# Estimates from a network trained on simulations for known or invented materials

* Y2Al7Zn6Pd3 (P-43m): ML-r2SCAN Im ε_inter at ħω = 3 eV 17.4
* Zr3Pt3Si (#12): ML-r2SCAN Im ε_inter at ħω = 3 eV 12.9